Formula  Symmetry  Theory  αe [Å³ per formula unit]
Ba2CrTaO6  I4/mmm  ML-r²SCAN+U and PBEsol+U  19